# Properties predicted by machine learning for materials that may not exist (not calculations)

At the ML-r2SCAN level, HfGeSe3 (space group R3m) shows a predicted band gap Eg of 0.66 eV. According to ML-SCAN, ZrRuGe2 (space group P2) has a predicted band gap Eg of 0.00 eV. At the ML-r2SCAN level, Y8Zr2Ni5Pd5 (space group P3m1) shows a predicted band gap Eg of 0.00 eV. According to ML-r2SCAN, FeScGaAlN4 (space group Cm) has a predicted band gap Eg of 1.36 eV. According to ML-r2SCAN, Y5NiCu4 (space group P4/mmm) has a predicted band gap Eg of 0.00 eV. According to ML-r2SCAN, Sc6In3Ga3Ni2O4 (space group P-62m) has a predicted band gap Eg of 0.00 eV. According to ML-r2SCAN, Ba2InGa5AgO11 (space group R3m) has a predicted band gap Eg of 0.00 eV. According to ML-r2SCAN+rVV10, AuInSe2 (space group P4mm) has a predicted band gap Eg of 1.09 eV. According to ML-r2SCAN, MnGaSi (space group P4/nmm) has a predicted band gap Eg of 0.00 eV. According to ML-r2SCAN+D4, Y6InSe3S2 (space group C2/m) has a predicted band gap Eg of 0.00 eV. At the ML-r2SCAN+rVV10 level, Li4Ta3NbO12 (space group R3) shows a predicted band gap Eg of 4.04 eV. According to ML-r2SCAN, Er2(SeO4)3 (space group Pbcn) (remark: 4f levels left out) has a predicted band gap Eg of 4.93 eV. According to ML-r2SCAN, Ca2Au2Ga3 (space group C2/m) has a predicted band gap Eg of 0.00 eV. According to ML-r2SCAN, Cu8Al2Ge (space group C2/m) has a predicted band gap Eg of 0.00 eV. At the ML-r2SCAN+rVV10 level, La3CePu2Se6 (space group C2/m) shows a predicted band gap Eg of 0.00 eV. According to ML-r2SCAN+U+rVV10, V2W3O14 (space group P21/m) has a predicted band gap Eg of 1.65 eV. At the ML-r2SCAN level, Ag3Ru (space group Cmcm) shows a predicted band gap Eg of 0.00 eV. At the ML-optB86b-vdW level, Ca2Co3As4 (space group P-4m2) shows a predicted band gap Eg of 0.00 eV. At the ML-r2SCAN level, LuZr3Te4 (space group Pm-3m) shows a predicted band gap Eg of 0.00 eV. According to ML-PBEsol, Co3SnSi (space group P21) has a predicted band gap Eg of 0.00 eV. According to ML-r2SCAN, ScMgZr2N (space group P4/mmm) has a predicted band gap Eg of 0.00 eV. According to ML-r2SCAN, Mg2TaN2 (space group R-3m) has a predicted band gap Eg of 0.00 eV. At the ML-LDA level, Ge2SiSb3 (space group C2/m) shows a predicted band gap Eg of 0.13 eV. At the ML-r2SCAN level, bromine(I) fluoride (space group Pa-3) shows a predicted band gap Eg of 2.17 eV.